According to ML-r2SCAN with HSE06 band edges, the LaNi3/α-Ga2O3(11-20) contact (remark: this method failed a lab check) has an electron barrier of 0.38 eV.